| compound | symmetry | functional | remark | result |
|---|---|---|---|---|
| double-layer Hf5P2Te4 | - | ML-r2SCAN+rVV10 | this method failed a lab check | separation energy per unit area 0.38 J/m^2 |
| olivine-type Mg2SiSe4 | - | ML-r2SCAN | - | ion-clamped dielectric constant 5.6 |
| Bi3O(11-22) surface | P6_322 | ML-r2SCAN | - | surface energy γ 0.2 J/m^2 |
| GaP/In0.25Al0.75As on GaAs(001) | - | ML-HSE06 + spin-orbit coupling | this method failed a lab check | band offset CBM(In0.25Al0.75As) − CBM(GaP) 0.2 eV |
| ZrO2 with a Hf3Al overlayer | - | ML-r2SCAN | a learned potential made the glass; this method failed a lab check | Φm,eff 3.7 eV |
| YIn4SiNi2Rh2(10-1) surface | P1 | ML-RPBE | - | O adsorption energy (RPBE) -0.7 eV |
| cubic MgO (100) on rhombohedral Bi2Te3 (0001) | - | ML-r2SCAN+rVV10 | this method failed a lab check | work of separation per unit area 0.3 J/m^2 |
| Fr2V2Cu2Te11Pd4 | P2_1 | ML-r2SCAN+rVV10 | - | compression modulus 24 GPa |